Calculated results with some random noise added

rutile SnO2 in P42/mnm, N substituting for O paired with the H_i defect at nearest-neighbour distance / approximate HSE06 / pair binding energy (N_O(-1) + H_i(+1) → N_O–H_i(0)) 1.89 eV
wurtzite ZnO in P63mc, F on O's site next to Mg on Zn's site / approximate HSE06 / binding energy with the Fermi level at the valence band's top 0.03 eV
monoclinic HfO2, Lu on Hf's site next to N on O's site / approximate HSE06 (remark: the host may rearrange around Lu_Hf–N_O(+5); Lu_Hf–N_O(+5) may not be converged; N_O(+5) may not be converged) / pair binding energy at total charge +5 1.41 eV
diamond (C), O_C-S_C pair / approximate HSE06 (remark: O_C–S_C(-2) has rearranged away from the named sites) / binding energy (positive if they attract) (O_C(-2) + S_C(0) → O_C–S_C(-2)) 5.97 eV
alpha-quartz SiO2 in P3221, substitutional Ga on the Si site immediately neighbouring the S_O substitutional defect / approximate HSE06 / binding energy (positive if they attract) (Ga_Si(0) + S_O(+1) → Ga_Si–S_O(+1)) 3 eV
tungstenite (WS2) in P63/mmc, Mo_W substitutional defect adjacent to a single S vacancy / approximate HSE06 / binding energy of the neutral pair 0.27 eV
4H-SiC, nearest-neighbor pair of Ge at a Si site and substitutional B on the C sublattice / approximate HSE06 / fixed-charge binding energy for B_C(0) + Ge_Si(0) → B_C–Ge_Si(0) -0.17 eV
InGaZnO4 in P2/m, Sn occupying one In site as a nearest neighbour of substitutional Al on the Ga site, an ordered alloy / approximate HSE06 / binding energy evaluated at mid-gap -0.04 eV
monoclinic ZrO2, Ca atom occupying a Zr site paired with Ti replacing a Zr atom / approximate HSE06 (remark: the host may rearrange around Ca_Zr–Ti_Zr(0); the host may rearrange around Ca_Zr(0)) / binding energy (positive if they attract) (Ca_Zr(0) + Ti_Zr(0) → Ca_Zr–Ti_Zr(0)) 0.75 eV
α-Al2O3, Ti substituting for Al and the Zr_Al substitutional defect side by side / approximate HSE06 / neutral binding energy 1.19 eV
β-Si3N4, one C atom in place of a host N atom paired with a single N vacancy at nearest-neighbour distance / approximate HSE06 / binding energy of the complex formed via C_N(-1) + v_N(-2) → C_N–v_N(-3) -0.64 eV
beta-Ga2O3 in C2/m, In on Ga's site next to N on O's site / approximate HSE06 / neutral binding energy -0.34 eV
hafnon, HfSiO4, substitutional F on the O sublattice next to a vacancy on the Hf site / approximate HSE06 / binding energy (positive if they attract) (between neutral defects) 5.78 eV
wurtzite AlN, Ga on Al's site next to S on N's site / approximate HSE06 / binding energy associated with Ga_Al(0) + S_N(0) + e⁻ → Ga_Al–S_N(-1) 0.76 eV
wurtzite GaN in P63mc, nearest-neighbour configuration of S substituting for N and substitutional P on the N site / approximate HSE06 / pair binding energy (P_N(0) + S_N(+1) → P_N–S_N(+1)) 0.17 eV
zircon (ZrSiO4), Al_Si-V_O complex / approximate HSE06 / binding energy (attraction positive) for Al_Si(-1) + v_O(-1) → Al_Si–v_O(-2) -0.21 eV